Surrogate-model predictions

Calculations on a Ca (111) (Fm-3m)/V3Si (100) (Pm-3n) junction with estimated r²SCAN+rVV10 yield an interfacial work of separation of 2.2 J m-2.
Calculations on a Ca (100) (Fm-3m)/Ag (100) (Fm-3m) junction with estimated r²SCAN+rVV10 yield an interfacial work of separation of 1.7 J m-2.